Approximate values from a learned model for possibly hypothetical materials

I<sub>8</sub>Rb<sub>2</sub>SSn<sub>4</sub> (I4/m) was studied in ML-HSEsol, where its ε(0) equals 22.8.

Within ML-r²SCAN, Ca<sub>3</sub>Cl<sub>2</sub>O<sub>2</sub> (Fmm2) is found to have an ε(0) of 9.8.

Within ML-r²SCAN, MgCO<sub>3</sub>·H<sub>2</sub>O (P2<sub>1</sub>2<sub>1</sub>2<sub>1</sub>) is found to have an ε(0) of 5.30.

Zn7Cd7Mo2S21 (Pc) was studied in ML-HSE06+D3, where its ε(0) equals 9.6.

tin(II) monofluorophosphate (SnPO<sub>3</sub>F) (P2<sub>1</sub>/c) was studied in ML-r2SCAN and r2SCAN+rVV10, where its ε(0) equals 9.2.

zinc chromate (ZnCrO<sub>4</sub>) (I-4) was studied in ML-r2SCAN and HSE06, where its ε(0) equals 4.76.

C<sub>2</sub>H<sub>9</sub>Cl<sub>2</sub>NNiO<sub>4</sub> (P2<sub>1</sub>) was studied in ML-r2SCAN+U, with HSE06's ε∞, where its ε(0) equals 4.85.

F<sub>7</sub>NbRa (P-1) was studied in ML-r²SCAN, where its ε(0) equals 9.6.

EuGaO<sub>3</sub> (Pnma) was studied in ML-PBEsol+U, where its ε(0) equals 22.4.

AuBaO<sub>3</sub>Sr (C2/m) was studied in ML-r²SCAN, where its ε(0) equals 16.7.

Within ML-r2SCAN and HSE06, Eu<sub>3</sub>F<sub>10</sub>K (Fm-3m) is found to have an ε(0) of 8.9.

Cs<sub>7</sub>Fe<sub>4</sub>S<sub>8</sub> (Cc) was studied in ML-r²SCAN, where its ε(0) equals 9.7.

Within ML-r²SCAN, NaInSi2O6 (C2/c) is found to have an ε(0) of 7.6.

Within ML-HSE06+D3, Sc3Lu5O12 (Ia-3d) is found to have an ε(0) of 19.4.

MgZnSeS (Pna21) was studied in ML-r2SCAN and r2SCAN+rVV10, where its ε(0) equals 7.6.

Within ML-r2SCAN and PBEsol+U, GaPTe (P-3c1) is found to have an ε(0) of 13.1.

MoO<sub>12</sub>P<sub>3</sub>Sc (R-3) was studied in ML-r²SCAN, where its ε(0) equals 13.2.

Within ML-r2SCAN and r2SCAN+rVV10, As<sub>31</sub>Ba<sub>2</sub>In<sub>31</sub>MnSSe<sub>2</sub> (Cm) is found to have an ε(0) of 16.0.

LiO<sub>6</sub>Sm<sub>2</sub>Te (P2<sub>1</sub>/c) was studied in ML-r2SCAN and HSE06, where its ε(0) equals 19.2.

Within ML-r2SCANh, Ba<sub>2</sub>O<sub>6</sub>RhV (P2<sub>1</sub>/c) is found to have an ε(0) of 43.5.

Within ML-r²SCAN, lanthanum oxytelluride (La<sub>2</sub>O<sub>2</sub>Te) (P-1) is found to have an ε(0) of 18.5.

Mg3TiO5 (P-1) was studied in ML-r2SCANh, where its ε(0) equals 18.6.

Within ML-r2SCAN+U+rVV10 and HSE06, Rh(H<sub>2</sub>PO<sub>4</sub>)<sub>2</sub>·2H<sub>2</sub>O (P2<sub>1</sub>/c) is found to have an ε(0) of 4.91.

AlAs<sub>4</sub>GeInMg (I-4) was studied in ML-r2SCANh, where its ε(0) equals 11.8.

Within ML-r²SCAN, NbO<sub>3</sub>Si (R-3) is found to have an ε(0) of 12.3.

Within ML-r2SCAN and r2SCAN+rVV10, AgAl<sub>3</sub>As<sub>2</sub>Se<sub>2</sub> (P-4m2) is found to have an ε(0) of 9.1.

Mg<sub>4</sub>O<sub>7</sub>V<sub>3</sub> (R3m) was studied in ML-r2SCAN+U, with HSE06's ε∞, where its ε(0) equals 9.8.

Within ML-r²SCAN, Ba<sub>8</sub>Hf<sub>3</sub>O<sub>24</sub>Sb<sub>4</sub> (P-1) is found to have an ε(0) of 23.5.

Sr2ScSbO6 (R3) was studied in ML-r²SCAN, where its ε(0) equals 18.7.

BrLiO<sub>3</sub> (R-3c) was studied in ML-r2SCANh, where its ε(0) equals 7.9.

ScInO3 (R3c) was studied in ML-r²SCAN, where its ε(0) equals 15.1.

NiO<sub>4</sub>Sc<sub>2</sub> (Fd-3m) was studied in ML-r2SCAN+U, with HSE06's ε∞, where its ε(0) equals 15.3.